Surrogate-model predictions

We ran estimated r2SCAN+rVV10 on rubidium hexachlorotellurate (110) on CuBSe2(110) and found that its work per unit area to separate the interface into two free surfaces is 0.3 J m⁻².
We ran estimated r2SCAN+rVV10 on Pt(001) on HfC(001) (rock salt structure) (remark: this method has passed no lab check, and failed one on pairs that react) and found that its reversible work per unit area to separate the interface into two free surfaces is 4 J m⁻².